Estimates from a network trained on simulations for materials that may not exist (not calculations):

Crystal, Symmetry, Theory, Bulk modulus K [GPa]
niobium platinum silicide (NbPt3Si), "P4/mbm, No. 127", ML-r2SCAN meta-GGA, 242
GeAt2, P-3m1, ML-r2SCAN+rVV10, 19
cesium tantalum tungsten sulfide (CsTaW6S14), "P-6, No. 174", ML-r2SCAN+rVV10, 36
La4Bi2AsSe, "P2/m, No. 10", ML-r2SCAN+rVV10, 62
Na2Al2Si3O10, Fdd2, ML-r2SCAN meta-GGA, 46
Sr3Y3In3Cu13, R3m, ML-r2SCAN meta-GGA, 72
Y4SbPS2, "P2/m, No. 10", ML-r2SCAN meta-GGA, 84
barium holmium aluminum selenide (Ba2HoAlSe5), "Cmc2_1, No. 36", ML-r2SCAN+rVV10, 42